A fitted model's guesses for known or invented materials (not simulated directly):

Calculations on the RuAl/ZnO(0001) contact with ML-r2SCAN with HSE06 band edges (remark: this method failed a lab check) yield an E_c − E_F at the interface of -0.6 eV.

Calculations on the LaCu2/4H-SiC(0001) contact with ML-r2SCAN with HSE06 band edges (remark: this method failed a lab check) yield an E_c − E_F at the interface of 1.2 eV.

Calculations on the Sc3RuC4/GaN(10-10) contact with ML-r2SCAN with HSE06 band edges (remark: this method failed a lab check) yield an E_c − E_F at the interface of 1.1 eV.

Calculations on the ScNi/AlGaAs2(001) contact with ML-r2SCAN with HSE06 band edges (remark: this method failed a lab check) yield an E_c − E_F at the interface of 0.6 eV.

With ML-r2SCAN with HSE06 band edges, we obtain for TiGa3 on diamond(111) (remark: this method failed a lab check) an E_c − E_F at the interface of 4.1 eV.

With ML-r2SCAN with HSE06 band edges, we obtain for AuPb2 on AlGaAs2(001) (remark: this method failed a lab check) an E_c − E_F at the interface of 1.2 eV.

Calculations on the VSi2/GaSb(100) contact with ML-r2SCAN with HSE06 band edges (remark: this method failed a lab check) yield an E_c − E_F at the interface of 0.4 eV.

Calculations on the ScRh3/ZnO(10-10) contact with ML-r2SCAN with HSE06 band edges (remark: this method failed a lab check) yield an E_c − E_F at the interface of -0.3 eV.

Calculations on the Ti3Rh5/Si(100) contact, with interfacial Sr with ML-r2SCAN with HSE06 band edges (remark: this method failed a lab check) yield an E_c − E_F at the interface of 0.4 eV.

Calculations on the PdGa5/β-Ga2O3(001) contact with ML-r2SCAN with HSE06 band edges (remark: this method failed a lab check) yield an E_c − E_F at the interface of 0.9 eV.

Calculations on the ZrN/SiGe(110) contact with ML-r2SCAN with HSE06 band edges (remark: this method failed a lab check) yield an E_c − E_F at the interface of 0.8 eV.

With ML-r2SCAN with HSE06 band edges, we obtain for the RhGe/Si(110) contact, with interfacial Se (remark: this method failed a lab check) an E_c − E_F at the interface of 0.4 eV.

Calculations on the Hf5Sn3/O-terminated diamond(100) contact with ML-r2SCAN with HSE06 band edges (remark: this method failed a lab check) yield an E_c − E_F at the interface of 2.8 eV.

Calculations on Lu3Si5 on AlGaN2(000-1) with ML-r2SCAN with HSE06 band edges (remark: this method failed a lab check) yield an E_c − E_F at the interface of 1.2 eV.

Calculations on the VSi2/BeTe(110) contact with ML-r2SCAN with HSE06 band edges (remark: this method failed a lab check) yield an E_c − E_F at the interface of 1.8 eV.

Calculations on VN on CdS(000-1) with ML-r2SCAN with HSE06 band edges (remark: this method failed a lab check) yield an E_c − E_F at the interface of 0.4 eV.